Estimated by a model fitted to DFT

YZn(111) (Pm$\bar{3}$m) on a HfB$_{2}$(10$\bar{1}$1) (P6/mmm) substrate was studied in ML-estimated r2SCAN+rVV10, where its work of separation equals 3.1 J m-2. HoTl(100) (Pm$\bar{3}$m) on an Y$_{2}$C$_{3}$(100) (I$\bar{4}$3d) substrate was studied in ML-estimated r2SCAN+rVV10, where its work of separation equals 2.7 J m-2. Within ML-estimated r2SCAN+rVV10, ScSi(111) (Cmcm) on a Zr$_{3}$Te(110) (I$\bar{4}$) substrate is found to have a work of separation of 2.9 J m-2. Within ML-estimated r2SCAN+rVV10, FeAl$_{3}$Si$_{2}$(001) (Pbcn) on a ScNiSb(100) (F$\bar{4}$3m) substrate (remark: this method failed a lab check: work of separation) is found to have a work of separation of 2.6 J m-2. AlF$_{3}$(10$\bar{1}$4) (R$\bar{3}$c) on a RuSi(100) (P2$_{1}$3) substrate was studied in ML-estimated r2SCAN+rVV10, where its work of separation equals 0.5 J m-2. Ir$_{2}$P(100) (Fm$\bar{3}$m) on a ZnIn$_{2}$Te$_{4}$(100) (I$\bar{4}$) substrate was studied in ML-estimated r2SCAN+rVV10 (remark: this method failed a lab check: work of separation), where its work of separation equals 1.9 J m-2. Within ML-estimated r2SCAN+rVV10, Co(100) (Fm$\bar{3}$m) on a Hf(10$\bar{1}$0) (P6$_{3}$/mmc) substrate is found to have a work of separation of 4.6 J m-2. Within ML-estimated r2SCAN+rVV10, P-6m2 TaN(10-10) on P63/mmc Pt2B(0001) is found to have a work of separation of 2 J m-2. Within ML-estimated r2SCAN+rVV10, Bi$_{2}$MgO$_{6}$(100) (P4$_{2}$/mnm) on a HfO$_{2}$(001) (Pbca) substrate is found to have a work of separation of 2 J m-2. BaPd(010) (Cmcm) on a Ni$_{3}$Sn$_{4}$(001) (C2/m) substrate was studied in ML-estimated r2SCAN+rVV10, where its work of separation equals 1.2 J m-2. Within ML-estimated r2SCAN+rVV10, PdCoO$_{2}$(0001) (R$\bar{3}$m) on a ZrTe$_{3}$(001) (P2$_{1}$/m) substrate is found to have a work of separation of 2.5 J m-2. Within ML-estimated r2SCAN+rVV10, Tc(10$\bar{1}$1) (P6$_{3}$/mmc) on a SnNb$_{2}$O$_{6}$(100) (C2/c) substrate (remark: this method failed a lab check: work of separation) is found to have a work of separation of 1.7 J m-2.